Surrogate-model predictions

| Compound | Functional | Remark | W$_{sep}$ [J/m²] |
|---|---|---|---|
| Im-3m Na(110) on Imma Zn2SnO4(001) [spinel (100)] | ML-r2SCAN+rVV10 | this method failed a lab check: work of separation | 1.39 |
| tetragonal SrHCl(001) grown on orthorhombic Sr$_{3}$As$_{4}$(110) | ML-r2SCAN+rVV10 | - | 0.41 |
| cubic Ta(110) grown on hexagonal BaAg$_{5}$(10$\bar{1}$0) | ML-r2SCAN+rVV10 | - | 2.72 |
| tetragonal Ti$_{4}$O$_{5}$(001) grown on orthorhombic InBr(010) | ML-r2SCAN+rVV10 | this method failed a lab check: work of separation | 0.7 |
| cubic NbIr$_{3}$(100) grown on tetragonal CuInS$_{2}$(110) | ML-r2SCAN+rVV10 | this method failed a lab check: work of separation | 2.58 |
| P-31m SrSb2O6(10-12) on Cmc21 Ca3Ti2O7(100) | ML-r2SCAN+rVV10 | - | 1.31 |
| tetragonal In(001) grown on tetragonal Ga$_{2}$Te$_{5}$(101) | ML-r2SCAN+rVV10 | this method failed a lab check: work of separation | 0.67 |
| P6/mmm YGa2(10-11) on Pbam Ru5Si3(010) | ML-r2SCAN+rVV10 | - | 3.29 |
| hexagonal Re(0001) grown on orthorhombic Ir$_{2}$Si(001) | ML-r2SCAN+rVV10 | - | 4.38 |
| tetragonal Ta$_{5}$Ge$_{3}$(110) grown on tetragonal AgInTe$_{2}$(110) | ML-r2SCAN+rVV10 | this method failed a lab check: work of separation | 2.07 |
| orthorhombic CaSO$_{4}$(100) grown on trigonal La$_{2}$O$_{2}$S(0001) | ML-r2SCAN+rVV10 | - | 0.58 |
| orthorhombic CuTe(001) grown on hexagonal YB$_{2}$(10$\bar{1}$1) | ML-r2SCAN+rVV10 | - | 1.17 |
| cubic Al(111) grown on trigonal GaAsO$_{4}$(01$\bar{1}$2) | ML-r2SCAN+rVV10 | this method failed a lab check: work of separation | 1.6 |
| P42/mnm V8N(110) on F-43m InP(100) | ML-r2SCAN+rVV10 | this method failed a lab check: work of separation | 3.81 |
| orthorhombic KCuO$_{2}$(010) grown on trigonal Pr$_{2}$O$_{2}$S(0001) | ML-r2SCAN+rVV10 | - | 0.6 |
| In(101)–NaTaO$_{3}$(001) interface | ML-r2SCAN+rVV10 | this method failed a lab check: a work of adhesion's change between two substrates | 0.55 |